A fitted model's guesses for possibly hypothetical materials (not simulated directly):

Task: estimate the ML-r2SCAN result for Sc<sub>2</sub>SrSi<sub>4</sub>(011) (Fddd, No. 70).
Answer: work function 3.35 eV

Q: What does ML-r2SCAN+rVV10 give for AuBa<sub>2</sub>Si(10-14) (R3m, No. 160)?
A: The work function is 2.63 eV.

Q: What does ML-r2SCAN give for BaNbF7 (P21/m)?
A: The formation energy is -3.74 eV per atom.

Task: estimate the ML-r2SCAN+rVV10 result for ruthenium(10-10)/1L-WSi<sub>2</sub>N<sub>4</sub>.
Answer: unrelaxed work of separation 0.61 J/m²